- Mg2RhNbO6 (R3): ML-r²SCAN+U and HSE06 highest e_31,f under substrate clamping 1.30 C m⁻²
- Tl2TiVO6 (R3): ML-r²SCAN+U and HSE06 highest e_31,f under substrate clamping 3.9 C m⁻²
- MgBeSi2As4 (I-4): ML-r²SCAN+rVV10 and r²SCAN highest e_31,f under substrate clamping 0.083 C m⁻²
- LiMnAlO3 (P-6): ML-r²SCAN+U and HSE06 highest e_31,f under substrate clamping 0.69 C m⁻²
- Fe3Sc7O14 (P21): ML-r²SCAN+U and HSE06 highest e_31,f under substrate clamping 0.193 C m⁻²
- LaY3Sc4O12 (Pm): ML-r2SCAN highest e_31,f under substrate clamping 0.355 C m⁻²
- MgBeSi2Sb4 (I-4): ML-r²SCAN+rVV10 and r²SCAN highest e_31,f under substrate clamping 0.066 C m⁻²
- KAlGeO4 (Pna21): ML-r2SCAN highest e_31,f under substrate clamping 0.42 C m⁻²
- Cd3Lu2Te6 (P1): ML-r²SCAN+rVV10 and r²SCAN highest e_31,f under substrate clamping 0.150 C m⁻²
- Sr3Sb4O6F6 (R3): ML-r²SCAN+U and HSE06 highest e_31,f under substrate clamping 0.64 C m⁻²
- Na2Si2Bi4Se2O11 (Cmc21): ML-r2SCAN highest e_31,f under substrate clamping 0.85 C m⁻²
- InGa3Sb4 (P-43m): ML-r²SCAN+rVV10 and r²SCAN highest e_31,f under substrate clamping 0.205 C m⁻²
- AlTa3(PO4)6 (R3): ML-r2SCAN highest e_31,f under substrate clamping 0.136 C m⁻²
- CdIn2SnAs4 (I-42m): ML-r²SCAN+rVV10 and r²SCAN highest e_31,f under substrate clamping 0.068 C m⁻²
- SrCaMgSbAs (Cmc21): ML-r²SCAN+rVV10 and r²SCAN highest e_31,f under substrate clamping 0.52 C m⁻²
- POF3 (P212121): ML-r2SCAN highest e_31,f under substrate clamping 0.093 C m⁻²
- Mg16SbS15 (Fmm2): ML-r2SCAN highest e_31,f under substrate clamping 0.330 C m⁻²
- Ga3TaTe4 (P-43m): ML-r²SCAN+rVV10 and r²SCAN highest e_31,f under substrate clamping 0.107 C m⁻²
- Tl2HgTeI2 (Cmc21): ML-r²SCAN+rVV10 and r²SCAN highest e_31,f under substrate clamping 0.270 C m⁻²
- RbS (P-6m2): ML-r²SCAN+rVV10 and r²SCAN highest e_31,f under substrate clamping 0.091 C m⁻²
- BaGaPO (P63mc): ML-r2SCAN highest e_31,f under substrate clamping 0.42 C m⁻²
- CsNbY2O6 (Pmn21): ML-r2SCAN highest e_31,f under substrate clamping 0.40 C m⁻²
- ordered Al1.5Ga0.5BP3O12 (Pm): ML-r2SCAN highest e_31,f under substrate clamping 0.206 C m⁻²
- Rb2Be2Ge2O7 (Pnn2): ML-r2SCAN highest e_31,f under substrate clamping 0.105 C m⁻²
- ScSn2O5 (Cc): ML-r²SCAN+U and HSE06 highest e_31,f under substrate clamping 0.81 C m⁻²
- Ni(OH)F (P212121): ML-r2SCAN highest e_31,f under substrate clamping 0.082 C m⁻²
- Tl4Zn6Ag9P3S20 (Pmn21): ML-r2SCAN highest e_31,f under substrate clamping 0.41 C m⁻²
- SrCaMgWO6 (Pc): ML-r²SCAN+U and HSE06 highest e_31,f under substrate clamping 0.344 C m⁻²
- AgCd2AlS4 (I-42m): ML-r2SCAN highest e_31,f under substrate clamping 0.37 C m⁻²
- NaSiB3O6F2 (P21): ML-r2SCAN highest e_31,f under substrate clamping 0.230 C m⁻²
- Cu3NbTe2S2 (Cmm2): ML-r2SCAN highest e_31,f under substrate clamping 0.169 C m⁻²
- ordered Mg0.2Zn0.8S (P3m1): ML-r²SCAN+rVV10 and r²SCAN highest e_31,f under substrate clamping 0.311 C m⁻²